# A fitted model's guesses for materials that may not exist

crystal; space group; case; theory; remark; result
NpYBa2O6; No. 225; (331) surface, from the bulk band edges; ML-r²SCAN; -; ionization potential (IP) 3.52 eV
Na2Nb4O11; R-3c; -; ML-HSE06; -; predicted bandgap energy 4.27 eV
Ge7C6; P-1; -; ML-r²SCAN; -; formation energy 0.18 eV/atom
Ca2(S2O5)(SO3); P-1; -; ML-r²SCAN; without LO-TO splitting; highest-frequency Γ mode without LO–TO splitting 1152 cm^-1
Os4ThAs9P3; No. 66; temperature: 300; ML-r2SCAN+rVV10; -; isotropic average of the lattice thermal conductivity tensor at 300 K without isotopic disorder (phonon Boltzmann equation, r2SCAN meta-GGA) 6.1 W/m-K
InAs0.5625P0.4375/In0.1875Ga0.8125Sb heterojunction, coherently strained to (001)-oriented GaSb; -; -; ML-HSE06 + spin-orbit coupling; this method failed a lab check; E_c(In0.1875Ga0.8125Sb) - E_c(InAs0.5625P0.4375) 0.59 eV
MnS2; No. 194; Mn vacancy defect; ML-r²SCAN; further charges may be stable; charge-state transition level (0/-) referenced to the VBM 0.57 eV
W3Nb2Ti2Ta3; No. 12; -; ML-r²SCAN; -; B_0 200 GPa